Predictions of a model fitted to DFT for real and hypothetical materials

Calculations on Ca vacancy diffusion in Ca$_2$Nb$_6$O$_{21}$Te$_2$ (space group C2/m) (ion charge: 2, path: the easiest) with ML-r2SCAN on a learned potential's paths yield a migration barrier E$_m$ of 2.71 eV. With ML-HSE06 on a learned potential's paths, we obtain for Ba vacancy diffusion in ordered Ba$_{0.75}$Ca$_{0.25}$PbO$_3$ (space group I4mm) (ion charge: 2, path: the easiest) a migration barrier E$_m$ of 2.69 eV.